# Machine-learning estimates for materials that may not exist (not calculations)

Task: estimate the ML-DFT (r2SCAN) result for amorphous Sc48Si48Ta4 oxynitride with 37% N (remark: a learned potential made the glass).
Answer: formation energy -2.5 eV atom⁻¹

Task: estimate the ML-DFT (r2SCAN) result for a-Si₂₉.₁La₅.₁O₆₅.₈ (remark: a learned potential made the glass).
Answer: formation energy -3.0 eV atom⁻¹

Q: What does ML-r2SCAN+D3 give for amorphous germanium-tellurium-sulfur (36 at.% Ge, 13 at.% Te and 51 at.% S) (remark: a learned potential made the glass)?
A: The formation energy is -0.2 eV atom⁻¹.

Q: What does ML-DFT (r2SCAN) give for a-Ti₂₀.₁La₈Si₆.₆O₆₅.₃ (remark: a learned potential made the glass)?
A: The formation energy is -3.1 eV atom⁻¹.

Q: What does ML-DFT (r2SCAN) give for a-Ta₁₃.₇Mg₁₁.₉Si₉.₅O₆₅ (remark: a learned potential made the glass)?
A: The formation energy is -3.0 eV atom⁻¹.

Task: estimate the ML-DFT (r2SCAN) result for a-Al₂₄.₅Si₁₁.₇Y₁.₅O₆₂.₃ (remark: a learned potential made the glass).
Answer: formation energy -3.1 eV atom⁻¹

Task: estimate the ML-DFT (r2SCAN) result for amorphous Al75Y25 oxynitride with 5% N (remark: a learned potential made the glass).
Answer: formation energy -3.2 eV atom⁻¹

Task: estimate the ML-r2SCAN+D3 result for amorphous scandium-arsenic-sulfur (23 at.% Sc, 11 at.% As and 66 at.% S) (remark: a learned potential made the glass).
Answer: formation energy -0.9 eV atom⁻¹

Q: What does ML-DFT (r2SCAN) give for a-Si₂₈.₃Ti₅O₆₆.₇ (remark: a learned potential made the glass)?
A: The formation energy is -2.9 eV atom⁻¹.

Task: estimate the ML-DFT (r2SCAN) result for amorphous As97Ti3 oxynitride with 14% N (remark: a learned potential made the glass).
Answer: formation energy -1.6 eV atom⁻¹

Task: estimate the ML-r2SCAN+D3 result for amorphous copper-gallium-arsenic-sulfur (21 at.% Cu, 11 at.% Ga, 15 at.% As and 53 at.% S) (remark: a learned potential made the glass).
Answer: formation energy -0.4 eV atom⁻¹

Task: estimate the ML-DFT (r2SCAN) result for a-Si₂₈.₂Sc₅.₆Ta₃.₃O₄₂.₁N₂₀.₇ (remark: a learned potential made the glass).
Answer: formation energy -2.3 eV atom⁻¹

Task: estimate the ML-DFT (r2SCAN) result for amorphous Sr40Si34Sc26 oxide (remark: a learned potential made the glass).
Answer: formation energy -3.3 eV atom⁻¹

Q: What does ML-DFT (r2SCAN) give for a-La₁₈.₃Si₁₆.₇Y₄.₈O₄₅.₂N₁₅.₁ (remark: a learned potential made the glass)?
A: The formation energy is -2.9 eV atom⁻¹.

Task: estimate the ML-r2SCAN+D3 result for amorphous Ga15As13S72 (remark: a learned potential made the glass).
Answer: formation energy -0.2 eV atom⁻¹

Q: What does ML-DFT (r2SCAN) give for amorphous Si68Sr16Ti11La5 oxide (remark: a learned potential made the glass)?
A: The formation energy is -3.1 eV atom⁻¹.

Task: estimate the ML-DFT (r2SCAN) result for a-Al₂₄.₇Ge₁₂.₇O₆₂.₅ (remark: a learned potential made the glass).
Answer: formation energy -2.7 eV atom⁻¹

Task: estimate the ML-DFT (r2SCAN) result for amorphous As97Y3 oxynitride with 8% N (remark: a learned potential made the glass).
Answer: formation energy -1.7 eV atom⁻¹

Q: What does ML-DFT (r2SCAN) give for a-Si₂₄Ta₉.₃O₅₇.₃N₉.₃ (remark: a learned potential made the glass)?
A: The formation energy is -2.6 eV atom⁻¹.

Q: What does ML-r2SCAN+D3 give for amorphous gallium-antimony-tellurium-selenium (9 at.% Ga, 13 at.% Sb, 66 at.% Te and 12 at.% Se) (remark: a learned potential made the glass)?
A: The formation energy is -0.1 eV atom⁻¹.

Q: What does ML-r2SCAN+D3 give for amorphous silicon-arsenic-tellurium-selenium (9 at.% Si, 34 at.% As, 33 at.% Te and 24 at.% Se) (remark: a learned potential made the glass)?
A: The formation energy is 0.0 eV atom⁻¹.

Q: What does ML-r2SCAN+D3 give for amorphous gallium-silicon-tellurium-sulfur (20 at.% Ga, 10 at.% Si, 68 at.% Te and 2 at.% S) (remark: a learned potential made the glass)?
A: The formation energy is -0.1 eV atom⁻¹.

Task: estimate the ML-DFT (r2SCAN) result for a-Si₂₂.₈Al₉.₇Ta₂.₁O₆₅.₄ (remark: a learned potential made the glass).
Answer: formation energy -2.9 eV atom⁻¹

Task: estimate the ML-r2SCAN+D3 result for amorphous As28Si7Te65 (remark: a learned potential made the glass).
Answer: formation energy 0.1 eV atom⁻¹

Task: estimate the ML-r2SCAN+D3 result for amorphous germanium-antimony-tellurium-sulfur (10 at.% Ge, 31 at.% Sb, 54 at.% Te and 5 at.% S) (remark: a learned potential made the glass).
Answer: formation energy 0.0 eV atom⁻¹

Q: What does ML-DFT (r2SCAN) give for a-Si₁₇.₄Al₁₄Mg₆.₄O₆₂.₂ (remark: a learned potential made the glass)?
A: The formation energy is -3.0 eV atom⁻¹.

Task: estimate the ML-DFT (r2SCAN) result for a-Al₂₄.₅Si₁₀.₇Mg₁.₉La₁.₁O₆₁.₈ (remark: a learned potential made the glass).
Answer: formation energy -3.1 eV atom⁻¹

Q: What does ML-DFT (r2SCAN) give for a-Si₁₅Al₁₄.₇Y₇.₉O₅₉.₃N₃.₁ (remark: a learned potential made the glass)?
A: The formation energy is -3.1 eV atom⁻¹.

Task: estimate the ML-DFT (r2SCAN) result for amorphous Si76Y24 oxynitride with 32% N (remark: a learned potential made the glass).
Answer: formation energy -2.5 eV atom⁻¹

Q: What does ML-DFT (r2SCAN) give for a-Si₂₀.₂Al₁₂.₄La₄.₉O₅₅N₇.₅ (remark: a learned potential made the glass)?
A: The formation energy is -2.8 eV atom⁻¹.

Q: What does ML-r2SCAN+D3 give for amorphous Ge19Ga14Se39S28 (remark: a learned potential made the glass)?
A: The formation energy is -0.3 eV atom⁻¹.

Task: estimate the ML-r2SCAN+D3 result for amorphous gallium-antimony-tellurium-sulfur (12 at.% Ga, 17 at.% Sb, 17 at.% Te and 54 at.% S) (remark: a learned potential made the glass).
Answer: formation energy -0.2 eV atom⁻¹